Machine-learning estimates (not calculations):

When C8H16As2N8Zn (C2/m) is calculated with ML-r2SCAN and r2SCAN+rVV10, the static dielectric constant is 3.94. We ran ML-r2SCAN on ordered Ba$_{1.5}$Ca$_{1.5}$Al$_2$MoO$_9$ (P-3m1) and found that its static dielectric constant is 18.2. We ran ML-HSEsol on ordered Hg$_{0.5}$Zn$_{0.5}$Te (I-42d) and found that its static dielectric constant is 14.1. When Ba2ScO2(BO3) (Imma) is calculated with ML-r2SCAN, the static dielectric constant is 18.9. We ran ML-r2SCAN on RbAlF$_4$ (rubidium aluminum fluoride) (P4/mmm) and found that its static dielectric constant is 5.79. We ran ML-r2SCAN+U, with HSE06's ε∞ on Na8MoO6 (P63cm) and found that its static dielectric constant is 7.1. We ran ML-r2SCAN+U+rVV10 and HSE06 on CsCoCl$_3$ (cesium cobalt chloride) (P6$_3$/mmc) and found that its static dielectric constant is 6.39. When Hg$_2$NpO$_4$ (mercury neptunium oxide) (C2/m) is calculated with ML-r2SCANh, the static dielectric constant is 13.6. When C$_9$H$_{15}$N$_5$O$_3$ (P-1) is calculated with ML-r2SCAN, the static dielectric constant is 4.06. We ran ML-r2SCAN and r2SCAN+rVV10 on SrCaI4Br4 (P-1) and found that its static dielectric constant is 10.8. We ran ML-PBEsol+U on Ca$_3$W$_2$O$_7$ (calcium tungsten oxide) (Cmc2$_1$) and found that its static dielectric constant is 17.5. When BeO (beryllium oxide) (P3m1) is calculated with ML-r2SCAN, the static dielectric constant is 6.7.